Surrogate-model predictions for materials that may not exist.

Formula	Symmetry	Theory	Directionally averaged lattice thermal conductivity κ$_{l}$ at room temperature for a monoisotopic composition (Peierls–Boltzmann equation, r2SCAN) [W/mK]
GdH$_{3}$S$_{3}$	No. 176	ML-r2SCAN+rVV10	2.10